According to ML-r2SCAN+rVV10, a MoGe2(001)/PtIn2(110) stack has a work function difference (film minus the substrate) of -0.18 eV. According to ML-r²SCAN, GdSc3O6 (space group No. 79) has a formation energy E_f calculated with spin–orbit coupling (SOC) of -3.77 eV per atom. At the ML-r²SCAN level, Co3Ni10Ru3 (space group No. 51) shows a C11 of 368 GPa. At the ML-r²SCAN level, ScW2Mo (space group No. 71) shows a cv at 298 K of 0.184 J/(g K).